# Output of a DFT surrogate for materials that may not exist

formula	space group	theory	c-axis refractive index at 589 nm
Ba2GeTe2Cl2	P-4m2	ML-r2SCAN+rVV10 shifted to the HSE06 gap	2.77
orthorhombic Cu2PdP2O7	Imma	ML-r2SCAN shifted to the HSE06 gap	1.99
Be2GeSe4	I-42m	ML-r2SCAN+rVV10 shifted to the HSE06 gap	2.79
orthorhombic Tl2FeF5	Immm	ML-r2SCAN+U shifted to the HSE06 gap	1.81
Rb2Al2O(OH)6	Aea2	ML-r2SCAN shifted to the HSE06 gap	1.52
monoclinic Ca2Ag(AsO4)2	C2/m	ML-r2SCAN shifted to the HSE06 gap	1.92
tetragonal Li4VCl6F	I-4m2	ML-r2SCAN+U shifted to the HSE06 gap	1.72
monoclinic Ba2AlH7	C2/c	ML-r2SCAN shifted to the HSE06 gap	2.03
Ca3BiAuO6	R-3c	ML-r2SCAN shifted to the HSE06 gap	2.38
tetragonal KSr2BiF8	I4/mmm	ML-r2SCAN shifted to the HSE06 gap+SOC	1.60
orthorhombic ScLa4NiO8	Cmmm	ML-r2SCAN+U shifted to the HSE06 gap	2.22
BaCa2Cr3Bi6O15	Immm	ML-r2SCAN+U shifted to the HSE06 gap	2.59
trigonal MgNbBr6	P-31c	ML-r2SCAN+rVV10 shifted to the HSE06 gap	2.16
CrCo2Fe3(PO4)6	R3	ML-r2SCAN+U shifted to the HSE06 gap	1.65
monoclinic MgCdS2	C2	ML-r2SCAN+rVV10 shifted to the HSE06 gap	2.21
tetragonal RbNaEu2Sb2	P4mm	ML-r2SCAN+rVV10 shifted to the HSE06 gap	2.68